Estimates, from a fitted model

Columns: ML-estimated lattice thermal conductivity [W/(m K)]; ML-estimated formation enthalpy per atom [eV atom⁻¹]; ML-estimated volume per atom V₀ [Å³ per atom]
KCr5Se8 | 2.60 -0.8 21
K12CdSiHg3As8 | 0.467 -0.51 32
Eu4Cd3SiAs6 | 1.02 -0.9 26
Ag0.8Hg0.2PbS2 | 0.411 -0.29 24
Sc2CrAg3S6 | 0.91 -1.1 19.0
Cs2Ge3(ScS5)2 | 1.23 -1.2 26
TeGe2O | 1.79 -0.63 23
PrTm3P3Pd9 | 1.69 -1.1 17.0
RuGe0.08Sn2Te0.92 | 1.61 -0.30 23
Pr0.18Ce0.72Fe4Sb12 | 1.36 -0.23 22
CeMn4Co3Ge5 | 5.5 -0.38 14.7
Rb2Cd3Hg12Te16 | 0.374 -0.32 34
Sc0.98Er0.02 | 7.4 -0.14 25
Ag8PbSe6 | 0.230 -0.19 23
FeRuSn6 | 1.48 -0.10 21
ZrFeSe3 | 2.40 -1.0 22